None of the values below was calculated or measured; each is a machine-learned estimate of what the named method would yield. Some random noise has been added.

The ML-HSE06 value of the binding energy Eb (> 0 is attractive) for neutral pair from neutral constituents for H on O's site next to interstitial Ta in wurtzite BeO (P63mc) is 2.4 eV.
For an As_C-Br_C pair in 4H-carborundum, the binding energy (positive if they attract) (between neutral defects) expected from ML-HSE06 is 0.7 eV.
Evaluating the binding energy (positive if they attract) (between neutral defects) for a W substitutional on N adjacent to a H interstitial in sinoite (Si2N2O) with ML-HSE06 gives 4.1 eV.
Next is the S–Sb complex (S_O–Sb_O) in B4 ZnO, where ML-HSE06 puts the binding energy (positive if they attract) (between neutral defects) at -0.3 eV.
The ML-HSE06 functional places the association energy for neutral defects (positive = bound) for Sb on As's site next to interstitial Ni in cubic BAs (F-43m) at 0.7 eV.
Note on the complex formed by a vanadium interstitial defect and a Ga vacancy defect in zincblende gallium monoarsenide: binding energy (positive if they attract) (between neutral defects) with ML-HSE06 is about 4.7 eV.
Note that the ML-HSE06 binding energy (positive if they attract) (between neutral defects) for the complex formed by a missing O atom and La on the Si site in sinoite (Si2N2O) is 4.1 eV.
Turning to antimony replacing oxygen next to an oxygen vacancy in alpha-quartz silicon(IV) oxide, the ML-HSE06 Eb (energy cost of separating the pair) for neutral pair from neutral constituents amounts to 2.62 eV.
Result for a chromium interstitial defect complexed with a hydrogen interstitial defect (Cr_i–H_i) in cubic ZnSe, ML-HSE06 level, E_b (energy released on pairing) for neutral pair from neutral constituents: 2.4 eV.
For the pair binding energy (energy released on pairing) for neutral defects of the v_O-Ti_Ce complex in ceria (CeO₂), ML-HSE06 yields 1.1 eV.
System: a V_O-Ag_Hf pair in HfO2 (Pca21, no. 29); functional: ML-HSE06; binding energy Eb (isolated defects minus complex) for neutral pair from neutral constituents: 6.3 eV.
With exchange and correlation described by ML-HSE06, the binding energy (isolated defects minus complex) for neutral pair from neutral constituents for interstitial Mn next to interstitial Pt in rutile SnO2 (P42/mnm) is 0.7 eV.
In the case of a nearest-neighbor C_O–Si_O pair in wurtzite beryllium monoxide (#186), the binding energy of the complex (neutral defects, energy cost of separating the pair) from ML-HSE06 is about 5.4 eV.
Our ML-HSE06 estimate of the binding energy (positive if they attract) (between neutral defects) for a pair made of a Bi-for-Ge substitution and an interstitial Li atom in rutile GeO2 (P42/mnm) is 0.3 eV.
The ML-HSE06 data give the association energy (isolated defects minus complex) for neutral pair from neutral constituents for the (Sb(Zr)–Co(i)) defect complex in baddeleyite (ZrO2) as 0.9 eV.
Entry for a substitutional Au impurity at the Hf site adjacent to a substitutional Mg impurity at the Hf site (Au_Hf–Mg_Hf) in o-hafnium(IV) oxide (Pca21, No. 29): ML-HSE06 E_b (neutral defects, positive if bound) = about 0.6 eV.
